Surrogate-model predictions

ML-predicted HSE06 hybrid DFT run on beta-silicon nitride, Va_{N}-Sc_{Si} (remark: shallow levels aren't counted) finished: (+2/0) transition level above the valence band = 1.06 eV
ML-HSE06 hybrid DFT run on 2H-WSe2 (space group P63/mmc), In on W's site next to a vacancy of W (remark: shallow levels aren't counted) finished: (-2/-3) triple acceptor level above the valence band = 1.1 eV
ML-HSE06 hybrid DFT run on α-Al2O3 (space group R-3c), As on Al's site next to interstitial F (remark: shallow levels aren't counted) finished: (+1/0) donor level above the valence band = 4.14 eV
estimated HSE06 hybrid DFT run on InGaZnO4 (space group P2/m), N on O's site next to P on In's site, an ordered alloy (remark: shallow levels aren't counted) finished: (+2/+1) double donor level above the valence band = 0.92 eV
ML-estimated HSE06 hybrid DFT run on beta-gallium oxide (space group No. 12), Na_{i}-Mo_{Ga} (remark: shallow levels aren't counted) finished: (+3/+2) triple donor level above the valence band = 1.7 eV
estimated HSE06 hybrid DFT run on alpha-quartz SiO2 (space group P3221), Ca on Si's site next to S on O's site (remark: shallow levels aren't counted) finished: (+1/0) donor level above the valence band = 2.67 eV
estimated HSE06 hybrid DFT run on h-boron nitride (space group No. 194), Ni_{i}-Mg_{B} (remark: shallow levels aren't counted) finished: acceptor ionization energy (0/-1) = 3.84 eV
estimated HSE06 hybrid DFT run on cubic Y2O3 (space group Ia-3), C on O's site next to a vacancy of O (remark: shallow levels aren't counted) finished: (+2/+1) double donor level above the valence band = 2.86 eV
estimated HSE06 hybrid DFT run on diamond (carbon), Ni_{i}-As_{C} (remark: shallow levels aren't counted) finished: (+2/+1) double donor level above the valence band = 0.82 eV
ML-predicted HSE06 hybrid DFT run on zinc-blende cadmium telluride (space group No. 216), Cd_{i}-Zn_{Cd} (remark: shallow levels aren't counted) finished: (+2/0) transition level above the valence band = 1.45 eV
surrogate HSE06 hybrid DFT run on rhombohedral lanthanum aluminate, Ge_{La}-As_{O} (remark: shallow levels aren't counted) finished: (+8/+6) transition level above the valence band = 0.25 eV
ML-predicted HSE06 hybrid DFT run on rutile tin dioxide, Sc_{Sn}-Mg_{Sn} (remark: shallow levels aren't counted) finished: (-2/-3) triple acceptor level above the valence band = 2.14 eV
surrogate HSE06 hybrid DFT run on monoclinic HfO2 (space group P21/c), In on Hf's site next to O on Hf's site (remark: shallow levels aren't counted) finished: (-4/-5) transition level above the valence band = 4.68 eV
surrogate HSE06 hybrid DFT run on wurtzite aluminum nitride, Mg_{Al}-Ag_{Al} (remark: shallow levels aren't counted) finished: (-2/-3) triple acceptor level above the valence band = 2.98 eV
ML-estimated HSE06 hybrid DFT run on wurtzite GaN (space group P63mc), Mg on Ga's site next to a vacancy of Ga (remark: shallow levels aren't counted) finished: acceptor ionization energy (0/-1) = 1.25 eV
surrogate HSE06 hybrid DFT run on wurtzite zinc oxide (space group No. 186), Mo_{Zn}-Al_{Zn} (remark: shallow levels aren't counted) finished: (+4/+3) transition level above the valence band = 0.43 eV